At the ML-DFT-r2SCAN level, the Mo(Re) alloy at 500 K shows a free energy of segregation to grain boundaries of -0.3 eV. At the ML-r2SCAN+rVV10 level, trigonal BaY2S3 (P-3m1) shows a plasma frequency of 4.0 eV. At the ML-r2SCAN+rVV10 level, a dilute Cr solute in Sb (R-3m) shows a heat of solution from its element of 1.0 eV. At the ML-DFT-HSE06 level, tetragonal Cs2KCdF5 (P4/mmm) shows an estimated band gap of 6.0 eV. At the ML-DFT-r2SCAN level, hexagonal RuPd2Ag (P-6m2) shows a bulk modulus of 182 GPa. According to ML-DFT-r2SCAN, Y2NH3 (Pn-3m) has a shear modulus of 66 GPa. According to ML-DFT-HSE06, Al0.95Y0.05O1.21N0.2 glass (remark: a learned potential made the glass) has an estimated gap with tail states of 4.3 eV. According to ML-DFT-HSE06, Zr vacancy in Cs4Mg2Zr3Cd2Se18 (I222) (remark: further charges may be stable) has a transition level above valence band (0/-1) of 1.1 eV.